compound  method  remark  formation energy [eV/atom]
amorphous (Zr0.31Si0.28Te0.28Ti0.13)O2  ML-r²SCAN+rVV10  a learned potential made the glass  -2.7
amorphous Si-doped ZnO (22 cation % Si)  ML-r²SCAN+rVV10  a learned potential made the glass  -2.0
amorphous silicon-tellurium-selenium (13 at.% Si, 32 at.% Te and 55 at.% Se)  ML-r²SCAN+rVV10  a learned potential made the glass  -0.1
amorphous Si-Mg-Al-O (cation ratio Si:Mg:Al = 49:48:3)  ML-r²SCAN+rVV10  a learned potential made the glass  -3.0
tungsten-copper-iron-boron glass (53 at.% W, 15 at.% Cu, 13 at.% Fe and 19 at.% B)  ML-r2SCAN meta-GGA  a learned potential made the glass  0.2
amorphous Si0.517B0.379N0.103:H (13 at.% H, ρ = 2.204 g/cm³)  ML-r²SCAN+rVV10  a learned potential made the glass  0.1
amorphous Si0.58C0.33N0.091:H (12 at.% H, ρ = 2.690 g/cm³)  ML-r²SCAN+rVV10  a learned potential made the glass  0.0
amorphous Ga-Si-Zn-O (cation ratio Ga:Si:Zn = 59:24:17)  ML-r²SCAN+rVV10  a learned potential made the glass  -2.2
amorphous Co51Hf49 oxide  ML-r²SCAN+rVV10  a learned potential made the glass  -2.9
amorphous C:H (30 at.% H, ρ = 1.725 g/cm³)  ML-r²SCAN+rVV10  a learned potential made the glass  0.2
amorphous titanium-tellurium (22 at.% Ti and 78 at.% Te)  ML-r²SCAN+rVV10  a learned potential made the glass  -0.2
amorphous Nb-Si-Al-O (cation ratio Nb:Si:Al = 48:41:11)  ML-r²SCAN+rVV10  a learned potential made the glass  -2.9
amorphous W91Ge9 oxide  ML-r²SCAN+rVV10  a learned potential made the glass  -2.2
amorphous tin-selenium-sulfur (18 at.% Sn, 25 at.% Se and 57 at.% S)  ML-r²SCAN+rVV10  a learned potential made the glass  -0.1
amorphous Ge34Ba19In7Te40  ML-r²SCAN+rVV10  a learned potential made the glass  -0.5
amorphous Si66Y19Al15 oxide  ML-r²SCAN+rVV10  a learned potential made the glass  -3.2
amorphous S21Zr14Se32Te33  ML-r²SCAN+rVV10  a learned potential made the glass  -0.3
amorphous P-La-Sc-Zr-O (cation ratio P:La:Sc:Zr = 40:24:20:16)  ML-r²SCAN+rVV10  a learned potential made the glass  -3.3
amorphous Co75C16Mo9  ML-r2SCAN meta-GGA  a learned potential made the glass  0.2
amorphous Y-Al-Zr-O (cation ratio Y:Al:Zr = 46:33:21)  ML-r²SCAN+rVV10  a learned potential made the glass  -3.6
amorphous SiN1.222 (ρ = 1.807 g/cm³)  ML-r²SCAN+rVV10  a learned potential made the glass  -0.8
amorphous germanium-silicon-selenium (40 at.% Ge, 29 at.% Si and 31 at.% Se)  ML-r²SCAN+rVV10  a learned potential made the glass  0.0
amorphous Si-Y-O (cation ratio Si:Y = 50:50)  ML-r²SCAN+rVV10  a learned potential made the glass  -3.4
amorphous Hf-W-O (cation ratio Hf:W = 52:48)  ML-r²SCAN+rVV10  a learned potential made the glass  -2.9
amorphous Ge37Si25Se38  ML-r²SCAN+rVV10  a learned potential made the glass  -0.1
amorphous Ti-Sc-Si-O (cation ratio Ti:Sc:Si = 57:32:11)  ML-r²SCAN+rVV10  a learned potential made the glass  -3.4
amorphous Zr49Y42Si9 oxynitride with 36% N  ML-r²SCAN+rVV10  a learned potential made the glass  -2.9
amorphous P-Ti-Ga-Ta-O (cation ratio P:Ti:Ga:Ta = 53:16:16:15)  ML-r²SCAN+rVV10  a learned potential made the glass  -2.6
amorphous P63Y37 oxynitride with 34% N  ML-r²SCAN+rVV10  a learned potential made the glass  -2.4
amorphous Zr-Mg-O (cation ratio Zr:Mg = 64:36)  ML-r²SCAN+rVV10  a learned potential made the glass  -3.5
amorphous Al-Lu-Hf-Sc-O (cation ratio Al:Lu:Hf:Sc = 49:24:17:10)  ML-r²SCAN+rVV10  a learned potential made the glass  -3.5
amorphous Hf48Ti40Si12 oxide  ML-r²SCAN+rVV10  a learned potential made the glass  -3.5